Predictions of a model fitted to DFT (not first-principles results):

We ran ML-DFT-r2SCAN on In9 Pd2 Rh2 Sc3 (space group P-31m, #162) and found that its formation energy is -0.53 eV per atom.